TmMg (100) on a hexagonal MoTe2 (0001) substrate was studied in ML-r2SCAN+rVV10 (remark: this method failed a lab check), where its work of separation equals 1.32 J/m².
Within ML-r2SCAN+rVV10, Pnma Rb2ZnCl4(011) on R-3m Sr2NBr(10-14) (remark: this method failed a lab check) is found to have a work of separation of 0.41 J/m².
Within ML-r2SCAN+rVV10, NiMnSb (100) on a CaTe (100) substrate, coincidence cell 2 (remark: this method failed a lab check) is found to have a work of separation of 1.24 J/m².
Mg (0001) on a Mo2N (001) substrate was studied in ML-r2SCAN+rVV10 (remark: this method failed a lab check), where its work of separation equals 2.13 J/m².